Provenance: each value below was estimated by a machine-learned model emulating the named method, and none was calculated or measured. Some random noise has been added.

For a system consisting of silver(001) on molybdenum disilicide-structured tungsten disilicide (001) with a sheet density of 2.2e14 magnesium atoms per cm² between them (remark: this method has passed no lab check, and failed one on pairs that react), the ML-estimated r2SCAN+rVV10 work of separation (relaxed, with the impurity staying on whichever surface gives the lower energy) is 2.4 J/m².
ML-estimated HSE neutral-interstitial binding energy for chromium at an interstitial site held at a single B4V defect in diamond-cubic Ge (Fd-3m): 3.3 eV.
Property: relaxed separation work (lower of the values for leaving the impurity on the film or on the substrate); system: a film of potassium(110) on tantalum nitride (110) (rock salt type) with 9.8 carbon atoms per square nanometre at the interface (remark: not checked against measurements); ML-estimated r²SCAN value: 1.6 J/m².
ML-estimated HSE pairing energy for neutral pair from neutral constituents (> 0 is attractive) for a vacancy of S next to Ca on Zn's site in zinc-blende ZnS (F-43m): 1.6 eV.
System: the Zn_i defect sitting between the strontium (fcc) film and the germanium(111) surface (remark: an idealized interface); functional: ML-estimated r²SCAN; segregation energy (final minus initial energy as the dopant leaves the semiconductor interior for the best interface site): -0.8 eV.
The ML-estimated r2SCAN+rVV10 prediction for the work of separation (relaxed, with the impurity staying on whichever surface gives the lower energy) of the tungsten(110)/ζ-Fe2N-structured divanadium carbide (111) interface with fluorine at an areal density of 3.4 nm^-2 (remark: this method has passed no lab check, and failed one on pairs that react) is 2.72 J/m².
Question: For a complex of one vacancy and one Al and three C on adjoining lattice sites in α-Ge, what is the full dissociation energy (cost of separating the cluster into a vacancy and individual dopants, all neutral) in ML-estimated HSE? Answer: about 0.8 eV.
In ML-estimated r2SCAN+rVV10, the work of adhesion (energy per area to part the interface into relaxed surfaces, leaving the impurity where the energy is lower) associated with the interface between titanium aluminide (101) and CrB-structured tantalum monoboride (111) containing 11.1 atoms of carbon per square nanometre (remark: this method has passed no lab check, and failed one on pairs that react) is 4.04 J/m².
